Crystal  Symmetry  Method  Predicted band gap [eV]
FrAsN$_2$  C2/c  ML-r2SCAN  2.65
Ag$_9$Ga$_2$Mg  P4/mmm  ML-r2SCAN  0.00
AgCdYF$_6$  P$\bar{3}$1c  ML-r2SCAN  2.62
Lu4O5  I4/m  ML-r2SCAN  0.00